Machine-learning estimates for materials that may not exist (not first-principles results)

| crystal | symmetry | case | functional | remark | result |
|---|---|---|---|---|---|
| ErMg4Ag | F-43m | (311) surface | ML-r²SCAN | - | surface energy 1.00 J/m² |
| GaIn3Te6 | Pnma, No. 62 | - | ML-r²SCAN | - | electronic permittivity by r2SCAN 10.4 |
| AuAlTe2 | Ibam, No. 72 | N substitutional on Te (N_Te), at the chemical potential limit most favorable to the defect | ML-r2SCAN+rVV10 with HSE06 band edges | further charges may be stable | formation energy with Fermi level in mid gap 2.98 eV |
| (011) Ba4ZnGe2N6 surface | Fddd, No. 70 | - | ML-r²SCAN | - | surface energy 0.68 J/m² |
| BeCoInS4 | Imma | at 300 K | ML-r²SCAN | - | isotopically pure lattice thermal conductivity 9.9 W/(m K) |
| amorphous Ta0.61Hf0.21Te0.18O2.305 | - | - | ML-r2SCAN+rVV10 | a learned potential made the glass | Young's modulus 89 GPa |
| NiGe/Ga2AsP(001) | - | - | ML-r²SCAN | - | interface energy 1.15 J/m² |
| amorphous Sb40Si18Te42 | - | - | ML-r2SCAN+rVV10 | a learned potential made the glass | formation energy 0.07 eV/atom |